ML-r2SCAN meta-GGA gives the (100) surface of Ta6RhPt5 (space group Immm) an E_surf of 2.62 J/m².

ML-r2SCAN meta-GGA predicts that the (10-17) facet of Li4P3H3Rh2 (space group R-3m) has an E_surf of 0.52 J/m².

ML-r2SCAN+rVV10 predicts that the (22-1) facet of IrPtBi6 (space group C2/m) has an E_surf of 0.73 J/m².

ML-r2SCAN meta-GGA predicts that the (114) surface of Co3Al2Ga2 (space group Immm) has an E_surf of 1.77 J/m².